Estimates for ideal, clean interfaces

{"compound": "tetragonal Sn(110) on an α-Th(111) substrate", "method": "estimated r2SCAN+rVV10", "work of separation [J/m²]": 2.3}
{"compound": "cubic AlAs(110) on a cubic LiBr(110) substrate", "method": "estimated r2SCAN+rVV10", "work of separation [J/m²]": 0.8}
{"compound": "Pm-3n Mo3Si(110) on F-43m GaSb(110)", "method": "estimated r2SCAN+rVV10", "remark": "this method failed a lab check: work of separation", "work of separation [J/m²]": 3.2}
{"compound": "Au(111) in contact with PbWO4(101) (scheelite type)", "method": "estimated r2SCAN+rVV10", "remark": "this method failed a lab check: a work of adhesion's change between two substrates", "work of separation [J/m²]": 0.6}
{"compound": "P63/mmc Be(10-11) on Fd-3m LaPt2(111)", "method": "estimated r2SCAN+rVV10", "work of separation [J/m²]": 2.9}
{"compound": "rhombohedral Bi4Se3(0001) on a CrB-type NiB(111) substrate", "method": "estimated r2SCAN+rVV10", "work of separation [J/m²]": 0.8}
{"compound": "Fd-3m YPt2(111) on R3m ZrCl2(0001)", "method": "estimated r2SCAN+rVV10", "remark": "this method failed a lab check: work of separation", "work of separation [J/m²]": 0.7}
{"compound": "body-centered cubic Nb(111) on an α-Al(100) substrate", "method": "estimated r2SCAN+rVV10", "work of separation [J/m²]": 3.9}